Rough figures, taken from calculations and perturbed at random.

The approximate HSE06 prediction for the (3−/2−) defect level below the bottom of the conduction band of Cd on Ga's site next to a vacancy of Ga in wurtzite GaN (P63mc) (remark: Cd_Ga–v_Ga can rearrange into a lower defect) is 1.4 eV.
Note on rhombohedral MgPSe3(0001) contacted by hexagonal TaSi2(0001) (remark: this method failed a lab check: a barrier's change between two metals on one substrate): hole barrier height with approximate r2SCAN+rVV10 with HSE06 band edges is about 1.81 eV.
The short answer is that the approximate r²SCAN energy of segregation to the interface from within GaN for P in place of N at the interface of AlN on GaN(0001) (0.71×10¹⁴ per cm²) is about 0.0 eV.
With the approximate r²SCAN functional, the ΔE_seg per defect for the Ru(11-22) GB with O_i at site 2 works out to about 0.0 eV.
